Approximate values from a learned model for known or invented materials (not calculations).

Calculations on F_O in W2Si3O12 (space group P321) with an ML model of the study of a defect (r²SCAN, against HSE06's band edges) (remark: further charges may be stable) yield a ΔH_f of the defect at E_F = E_VBM + E_g/2 in its most favorable growth limit of -0.75 eV. With ML-r2SCAN meta-GGA, we obtain for the HfO2–crystalline Ti3Mo interface (remark: a learned potential made the glass; this method failed a lab check) an effective gate work function φ_m,eff of 3.64 eV. With ML-r2SCAN meta-GGA, we obtain for Ni3Fe3Mn2 (space group Pnnm) a formation energy of -0.09 eV atom⁻¹. With ML-r2SCAN meta-GGA, we obtain for the (100) surface of BaPt2P (space group I41/amd) a workfunction of 3.29 eV. With ML-r²SCAN+rVV10, we obtain for glassy Al30.9Pb11.4O57.7 (remark: a learned potential made the glass) an E_form of -2.76 eV atom⁻¹. Calculations on CdSrCs2SbAs (space group C2/c) with ML-rev-vdW-DF2 yield a predicted VBM–CBM gap of 0.57 eV. With ML-r2SCAN meta-GGA, we obtain for CuTi4Hf4C6 (space group P3m1) a bulk modulus K of 185 GPa. Calculations on Na4P7 (space group Pmn2_1) with ML-r2SCAN meta-GGA yield an average LTC at 300 K excluding isotope scattering, from r2SCAN Boltzmann transport calculations of 0.58 W/(m K).